{"formula": "hexagonal BaAg₅ (112̄1) deposited on C-type Gd₂O₃ (110)", "xc": "ML-r2SCAN+rVV10 with HSE06 band edges", "remark": "this method failed a lab check; 4f levels left out", "electron barrier height [eV]": 1.76}
{"formula": "RbNpTlTe3", "sg": "P-1", "xc": "ML-r2SCAN+rVV10", "shear modulus [GPa]": 11.0}
{"formula": "monoclinic nickel gold sulfide NiAu₄S₃", "sg": "C2/m", "xc": "ML-r2SCAN+rVV10", "predicted bandgap energy [eV]": 0.00}
{"formula": "cubic bismuth iron oxide Bi₃Fe₃O₁₁", "sg": "Pn3̄", "case": "neutral V_O, under oxygen-rich conditions", "xc": "ML-DFT (r2SCAN)", "formation energy [eV]": 0.43}